fwiw the ML-estimated formation enthalpy per atom of Br3I2Sb3Te3Tl2 is -0.42 eV/atom
Inset: PrScHg3ClO4; ML-estimated dielectric constant = 14.7.